Surrogate-model predictions (not first-principles results)

ML-r2SCAN predicts that Pd₂USi₂ [I4/mmm] has a Re ε_r at 633 nm wavelength of -2.3. ML-r2SCAN gives Rh₄La₃Si₄ [Immm] a Re ε_r at 633 nm wavelength of -0.2. ML-r2SCAN gives Ta₂Te₂S [P2₁/m] a Re ε_r at 633 nm wavelength of 9.6. ML-r2SCAN gives Ga₂PbIr₃Mg₃ [P-62m] a Re ε_r at 633 nm wavelength of -2.5.